These calculated values have been blurred a little, so none is exact

## α-quartz SiO2, complex of the Li interstitial and substitutional C on the Si site at nearest-neighbour separation
approximate HSE06 results
remark: C_Si–Li_i can rearrange into a lower defect; some electrons of C_Si(-2) may be the host's own; the host may rearrange around C_Si(-2); the host may rearrange around Li_i(-1)
binding energy with the Fermi level at the conduction band's bottom: 1.86 eV

## wurtzite GaN [P63mc], calcium replacing a gallium atom paired with cadmium substituting for gallium
approximate HSE06 results
binding energy (positive if they attract) (Fermi level at the valence band's top): 0.26 eV

## monoclinic HfO2, vacancy of Hf next to interstitial H
approximate HSE06 results
-1/-3 transition level relative to the CBM (downward): 4.26 eV

## periclase (MgO), nearest-neighbor pair of a sodium atom occupying a magnesium site and substitutional lithium on the magnesium sublattice
approximate HSE06 results
defect-pair binding energy for Li_Mg(0) + Na_Mg(0) → Li_Mg–Na_Mg(0): 0.96 eV

## GeO2 [P3121], migration of interstitial P, α-quartz, charge +5
approximate r2SCAN results
migration barrier (along [0 0 1]): 2.29 eV

## 4H-SiC, fluorine at the carbon position paired with vanadium at the silicon position
approximate HSE06 hybrid DFT results
remark: F_C–vanadium_Si(+4) may not be converged
binding energy for F_{C}[3+] + vanadium_{Si}[+] -> (F_{C}-vanadium_{Si})[4+] (isolated defects minus complex): 0.03 eV

## 2H-WS2, C on S's site next to Ta on W's site
approximate HSE06 results
equilibrium binding energy at the valence band's top: -0.45 eV

## wurtzite ZnO, missing Zn atom beside a Na atom occupying a Zn site
approximate HSE06 results
remark: the host may rearrange around Na_Zn–v_Zn(0); a level of Na_Zn may be missing
fixed-charge binding energy (q = 0): 1.54 eV

## beta-Ga2O3 [C2/m], N on O's site next to Si on Ga's site
approximate HSE06 results
binding energy evaluated at mid-gap: -0.01 eV

## diamond cubic Si [Fd-3m], Ge on Si's site next to In on Si's site
approximate HSE06 results
remark: Ge_Si–In_Si(0) may not be converged
binding energy when E_F lies at the valence band's top: 0.24 eV

## sapphire (Al2O3), complex of Y on the Al sublattice and one N atom in place of a host O atom at nearest-neighbour separation
approximate HSE06 results
binding energy of the neutral pair: -0.07 eV

## bulk 2H-MoS2, W atom occupying a Mo site paired with a vacant Mo site
approximate HSE06 results
remark: W_Mo–v_Mo(-3) may not be converged
(-2/-3) level measured from the valence band maximum: 1.22 eV

## anatase (TiO2), magnesium substituting for titanium beside a Mg_Ti substitution
approximate HSE06 results
stabilization energy of the pair in Mg_Ti(-2) + Mg_Ti(-2) → Mg_Ti–Mg_Ti(-4): -0.29 eV

## hafnon, HfSiO4, nearest-neighbor pair of Ti at a Hf site and F substituting for O
approximate HSE06 results
ε(0/-1) above the valence band maximum: 5.86 eV

## diamond-cubic Ge [Fd-3m], one P atom in place of a host Ge atom and the Sb-on-Ge substitution on neighbouring sites
approximate HSE06 results
binding energy with pair and constituents neutral: 0.11 eV

## rhombohedral LaAlO3, vacancy-assisted Cl on O sites (with V_O), q = +1
approximate HSE06 results
remark: The final single points moved r2SCAN's barrier by +0.20 eV, so it depends on the k-points, or on which electronic state a run finds
diffusion barrier (at least along [1 1 0]): 3.72 eV

## sphalerite ZnSe, nearest-neighbour pair of substitutional N on the Se site and the V_Se defect
approximate HSE06 results
binding energy (positive if they attract) (N_Se(-1) + v_Se(+2) → N_Se–v_Se(+1)): 1 eV

## hexagonal La2O3, Hf on La's site next to interstitial H
approximate HSE06 results
remark: a level of Hf_La–H_i(-1) may be missing
0/-1 level relative to the VBM: 5.31 eV

## bulk hexagonal BN, interstitially diffusing Sn in charge state +2
approximate HSE06 results
kinetic barrier to long-range diffusion (within the (0 0 1) plane): 0.24 eV

## monoclinic ZrO2 [P21/c], Ge_Zr substitution paired with Ta in place of one Zr atom
approximate HSE06 results
transition level below conduction band (+2/+1): 4.94 eV

## cubic In2O3, Mg on In's site next to N on O's site
approximate HSE06 results
+2/+1 thermodynamic level (from VBM): 2.07 eV

## cubic Sc2O3 [Ia-3], extra H atom between lattice sites as a nearest neighbour of N substituting for O
approximate HSE06 results
neutral-state association energy: 4.85 eV

## HfZrO4 [Pc], Al at a site normally held by Hf paired with W on the Hf sublattice at nearest-neighbour distance, an ordered alloy
approximate HSE06 results
remark: some electrons of Al_Hf–W_Hf(-5) may be the host's own; Al_Hf–W_Hf(-5) may not be converged; some electrons of W_Hf(-4) may be the host's own
binding energy (positive if they attract) (Al_Hf(-1) + W_Hf(-4) → Al_Hf–W_Hf(-5)): -0.09 eV

## Cu2O [Pn-3m], +1 state of mobile interstitial N, cuprite, unpaired electrons: 2
approximate r2SCAN results
activation energy for migration (in all three dimensions): 0.98 eV